Learned estimates of DFT results for known or invented materials (not simulated directly)

When MgZn2BiPtO7 in P-1, triclinic is calculated with ML-r2SCAN, the second-order elastic constant C13 is 99 GPa.
We ran ML-r2SCAN on Hf14In2C4N3 in P6/mmm, hexagonal and found that its second-order elastic constant C13 is 88 GPa.
We ran ML-r2SCAN on NpRhTiO6 in P312, trigonal and found that its second-order elastic constant C13 is 143 GPa.
When Th5Zn3 in P63/mcm, hexagonal is calculated with ML-r2SCAN, the second-order elastic constant C13 is 49 GPa.
When Sr4UAl2Cu12Si2Au6 in I4mm, tetragonal is calculated with ML-r2SCAN, the second-order elastic constant C13 is 74 GPa.
When Rh3PtGa4 in R3 is calculated with ML-r2SCAN, the second-order elastic constant C13 is 149 GPa.
We ran ML-r2SCAN+rVV10 on CaLaPS in R3m and found that its second-order elastic constant C13 is 40 GPa.
When TlTa4Br11 in R3 is calculated with ML-r2SCAN+rVV10, the second-order elastic constant C13 is 12 GPa.
When Sr3Ti2ZnSn3 in P-62m, hexagonal is calculated with ML-r2SCAN, the second-order elastic constant C13 is 29 GPa.
We ran ML-r2SCAN on MnCoGa in Pnma, orthorhombic and found that its second-order elastic constant C13 is 71 GPa.
When Ba8Mg4Zn3Sn9Bi7 in P-4m2, tetragonal is calculated with ML-r2SCAN+rVV10, the second-order elastic constant C13 is 22 GPa.
When In4Ga2Fe3Au3N3 in P-1, triclinic is calculated with ML-r2SCAN, the second-order elastic constant C13 is 68 GPa.
We ran ML-r2SCAN on CaP2O6 in C2/m, monoclinic and found that its second-order elastic constant C13 is 37 GPa.
When Sc2CBi in P63/mmc, hexagonal is calculated with ML-r2SCAN, the second-order elastic constant C13 is 43 GPa.
We ran ML-r2SCAN on KW19N30 in Amm2 and found that its second-order elastic constant C13 is 72 GPa.
When Ca4SnTe5 in I4, tetragonal is calculated with ML-r2SCAN+rVV10 and r2SCAN, the second-order elastic constant C13 is 20 GPa.
When Si2Te3 in R-3m, rhombohedral is calculated with ML-r2SCAN+rVV10, the second-order elastic constant C13 is 22 GPa.
When ScPt4Al3 in P4/mmm, tetragonal is calculated with ML-r2SCAN, the second-order elastic constant C13 is 158 GPa.
When Mg2N in Pnnm is calculated with ML-r2SCAN, the second-order elastic constant C13 is 34 GPa.
We ran ML-r2SCAN on Nb4Al in Fmmm, orthorhombic and found that its second-order elastic constant C13 is 120 GPa.
When Y8Fe5As4CS11 in R-3, rhombohedral is calculated with ML-r2SCAN+rVV10, the second-order elastic constant C13 is 44 GPa.
When Pd2AlRh3Ga4 in P-4m2, tetragonal is calculated with ML-r2SCAN, the second-order elastic constant C13 is 161 GPa.
When K3Nb3O6(LaO3)2 in P31m is calculated with ML-r2SCAN, the second-order elastic constant C13 is 56 GPa.
When NiAg4VS8 in R3m, rhombohedral is calculated with ML-r2SCAN, the second-order elastic constant C13 is 49 GPa.
We ran ML-r2SCAN+rVV10 on K6ZnSe4 in P63mc and found that its second-order elastic constant C13 is 17 GPa.
We ran ML-r2SCAN+rVV10 on MnNb3S8 in R-3m and found that its second-order elastic constant C13 is 13 GPa.
When Ti4ZnGa in C2/m, monoclinic is calculated with ML-r2SCAN, the second-order elastic constant C13 is 71 GPa.
When CaGa2Ge2 in I4/mmm, tetragonal is calculated with ML-r2SCAN, the second-order elastic constant C13 is 40 GPa.
We ran ML-r2SCAN on Hf6TiSb2 in P-62m, hexagonal and found that its second-order elastic constant C13 is 87 GPa.
When Ca3Pd2Ir in Cmmm is calculated with ML-r2SCAN, the second-order elastic constant C13 is 56 GPa.
When K2YAs5O15 in Cmmm is calculated with ML-r2SCAN, the second-order elastic constant C13 is 64 GPa.
We ran ML-r2SCAN+rVV10 on Rb3AgTe2 in P21/c, monoclinic and found that its second-order elastic constant C13 is 9 GPa.